These calculated values have been blurred a little, so none is exact.

The vacancy formation energy for migration of the Ag(Ti)–V(Ti) pair in Ti (P63/mmc, hcp), according to approximate DFT (r2SCAN), is 1.87 eV.
Note that the approximate DFT (r2SCAN) vacancy formation energy for migration of the Mg(Al)–V(Al) pair in Al (Fm-3m, fcc) is about 0.85 eV.
The approximate DFT (r2SCAN) functional places the vacancy formation energy for Ru migration by the vacancy mechanism in Al (Fm-3m, fcc, on Al's site, paired with a vacancy of Al) at about 0.84 eV.
The predicted vacancy formation energy for migration of the Ga(Ni)–V(Ni) pair in Ni (Fm-3m, fcc), using approximate DFT (r2SCAN), is about 1.5 eV.
Within the approximate DFT (r2SCAN) approximation, the vacancy formation energy for migration of the W(Pt)–V(Pt) pair in Pt (Fm-3m, fcc) takes the value 0.33 eV.
The table lists the approximate DFT (r2SCAN) vacancy formation energy for migration of the Ga(Nb)–V(Nb) pair in Nb (Im-3m, bcc) as about 2.54 eV.
Here the vacancy formation energy for migration of the Cu(Ru)–V(Ru) pair in Ru (P63/mmc, hcp) is given by approximate DFT (r2SCAN) as about 2.4 eV.
The value we adopt for the approximate DFT (r2SCAN) vacancy formation energy of migration of the Zr(Ag)–V(Ag) pair in Ag (Fm-3m, fcc) is 0.8 eV.
Based on approximate DFT (r2SCAN), the vacancy formation energy for migration of the Zn(Au)–V(Au) pair in Au (Fm-3m, fcc) is estimated at about 0.77 eV.
For the vacancy formation energy of migration of the Ru(Mo)–V(Mo) pair in Mo (Im-3m, bcc), approximate DFT (r2SCAN) yields 2.89 eV.
For migration of the Ti(Ta)–V(Ta) pair in Ta (Im-3m, bcc), the vacancy formation energy at the approximate DFT (r2SCAN) level of theory is 2.79 eV.
We consider migration of the Cu(W)–V(W) pair in W (Im-3m, bcc), for which the approximate DFT (r2SCAN) vacancy formation energy is about 3.8 eV.
